Machine-learning estimates for materials that may not exist.

We ran ML-r2SCAN+rVV10 on Sc₁₀Ge₅Se₆S₆ (#8) and found that its ρλ product along the best axis is 31.1 ×10⁻¹⁶ Ω m².

When Zr₅TaAl₁₁Pd₃ (#107) is calculated with ML-r2SCAN, the ρλ product along the best axis is 21.0 ×10⁻¹⁶ Ω m².

When Pd₈In₂Sn (#71) is calculated with ML-r2SCAN, the ρλ product along the best axis is 12.0 ×10⁻¹⁶ Ω m².

When Cu₁₄InSi (#123) is calculated with ML-r2SCAN, the ρλ product along the best axis is 9.1 ×10⁻¹⁶ Ω m².